Formula & Theory & Remark & Work of separation [J/m^2] \\
\hline
Fdd2 Ba3P4(010) on Pnma Ca2GeO4(101) & ML-r2SCAN+rVV10 & this method failed a lab check & 0.96 \\